Machine-learning estimates for materials that may not exist (not first-principles results).

AlKP₄O₁₂ (C2/m, no. 12), (201) slab by ML-r²SCAN => surface energy σ 0.67 J/m^2
In₄SrSi₃ (P4/mmm, no. 123), (211) slab by ML-r²SCAN => surface energy σ 0.50 J/m^2
SmCo4Sn6 (I-42m), (101) surface by ML-r2SCAN+rVV10 => surface energy σ 1.29 J/m^2
Cu₃SrGe₂ (C2/m, no. 12), (100) slab by ML-r²SCAN => surface energy σ 0.95 J/m^2
Al₃Ge₂As₃ (Immm, no. 71), (310) slab by ML-r²SCAN => surface energy σ 0.75 J/m^2
YP₃O₉ (C222₁, no. 20), (011) slab by ML-r2SCAN+rVV10 => surface energy σ 0.99 J/m^2
CdRb₂SiTe₄ (I4̄2m, no. 121), (001) slab by ML-r2SCAN+rVV10 => surface energy σ 0.35 J/m^2
HgAgCl₃ (Pmma, no. 51), (102) slab by ML-r2SCAN+D4 => surface energy σ 0.19 J/m^2